an ML model of a learned potential predicts that aluminum silicon tantalum oxynitride glass (Si/(Al+Si+Ta) = 0.35, Ta/(Al+Si+Ta) = 0.18, N/(N+O) = 0.37) has a volumetric mass density of 4.1 g/cc.